ML-r2SCAN+rVV10 gives amorphous Mo85La15 oxide (remark: a learned potential made the glass) a modulus of elasticity in tension of 42.7 GPa.

ML-HSE06 on a learned potential's paths predicts that v_O migration in KNpTaO6 [Imma, #74] (ion charge: -2, path: the easiest) has a migration energy ΔE_m of 0.75 eV.

ML-r2SCAN+rVV10 predicts that CoAl(110) on TiO2-ended BaTiO3(001) (cubic perovskite structure) (remark: this method failed a lab check) has a separation work of 1.71 J m⁻².

ML-r2SCAN+rVV10 gives amorphous Hf50Y50 oxynitride with 50% N (remark: a learned potential made the glass) a mass density (ρ) of 7.44 g/cm^3.

ML-r2SCAN with HSE06 band edges gives Rh2Sb on β-Ga2O3(001) (remark: this method failed a lab check) an E_c − E_F at the interface of 1.13 eV.

ML-r2SCAN+rVV10 gives ZnReON2H [P21/m, #11] a bulk modulus B_0 of 105 GPa.

ML-DFT (r2SCAN) predicts that CaPtC [P42/mmc, #131] has a modulus of elasticity in shear of 46.5 GPa.

ML-r2SCAN+rVV10 predicts that C6H18ClN3O7Se [P31c, #159] has a ΔE_f of -0.56 eV per atom.

ML-r2SCAN+U+rVV10 gives ZnFe2O4 (11-20) [R3m, #160] an ionisation energy of 5.87 eV.

ML-r2SCAN with HSE06 band edges gives AlGaN2(0001) contacted by Sn (remark: this method failed a lab check) an E_c − E_F at the interface of 1.62 eV.

ML-r2SCAN+rVV10 gives Mg2Pd3Zn6 [P-1] a modulus of elasticity in shear of 35.3 GPa.

ML-DFT (r2SCAN) gives GaN(0001) contacted by ZrC an interface energy per unit area of 0.14 J m⁻².